formula; symmetry; case; method; remark; result
interface between Mg₃Sr and amorphous ZrO₂; -; -; ML-r2SCAN meta-GGA; "a learned potential made the glass; this method failed a lab check"; effective work function 3.52 eV
Hg₀.₂₅Zn₀.₅₆₂₅Cd₀.₁₈₇₅Se₀.₄₃₇₅Te₀.₅₆₂₅/ZnTe₀.₇₅S₀.₂₅ interface on a (001) InAs substrate; -; -; ML-HSE06 + SOC; this method failed a lab check; electron barrier from the first layer into the second 0.65 eV
orthorhombic Y₂PtAu₃Zn₄; #65; -; ML-r2SCAN meta-GGA; -; energy of formation -0.64 eV/atom
GdFe2B2; I4/mmm; neutral B vacancy, B-rich; ML-r2SCAN meta-GGA; -; defect formation energy 2.30 eV
RbCuSiS3; P21/c; -; ML-r2SCAN+rVV10; -; predicted band gap 2.50 eV
melt-quenched amorphous Se-Zr (9 at.% Zr, balance Se); -; -; ML-r2SCAN+rVV10; a learned potential made the glass; Young's modulus 14.2 GPa
NiZn on GaN(0001); -; -; ML-r2SCAN with HSE06 band edges; this method failed a lab check; electron barrier 1.04 eV
In₀.₂₅Ga₀.₇₅P₀.₁₈₇₅Sb₀.₈₁₂₅/In₀.₈₇₅Ga₀.₁₂₅As₀.₈₁₂₅Sb₀.₁₈₇₅ interface on a (001) InAs substrate; -; -; ML-HSE06 + SOC; this method failed a lab check; electron barrier from the first layer into the second -0.65 eV
MnFeAl(PO4)3; R3c; -; ML-r2SCAN+U; -; mean electron mass 26.7 m_e
Ga₀.₆₂₅In₀.₃₇₅P/In₀.₃₇₅Al₀.₁₂₅Ga₀.₅As interface on a (001) GaAs substrate; -; -; ML-HSE06 + SOC; this method failed a lab check; electron barrier from the first layer into the second -0.40 eV
tetragonal Y₄CoAu₃; #123; paired Y-on-Co and Co-on-Y antisites, charge: 0; ML-r2SCAN meta-GGA; -; energy to exchange two nearby atoms 2.25 eV
tetragonal CdBeTe₂(101) slab; #122; from the bulk band edges; ML-r2SCAN+rVV10; -; ionization energy 5.53 eV
SrTiO₃/LaSc₀.₅Al₀.₅O₃ interface on a (001) Ba₀.₅Pb₀.₅TiO₃ substrate; -; -; an ML model of a dielectric-dependent hybrid + SOC; this method failed a lab check; electron barrier from the first layer into the second 2.61 eV
melt-quenched amorphous aluminum titanium phosphorus oxide (Al₀.₆₅Ti₀.₁₈P₀.₁₇O₁.₇₆); -; -; ML-r2SCAN with HSE06's shift; "a learned potential made the glass; this method failed a lab check"; predicted Tauc gap 4.38 eV
Fm-3m HfN(100) on I-42m Cu2CdSnS4(103); -; -; ML-r2SCAN+rVV10; this method failed a lab check; work of separation 2.04 J/m²
triclinic Na₂UMo₂O₁₀; #2; -; ML-HSE06 hybrid DFT; -; electronic permittivity 3.15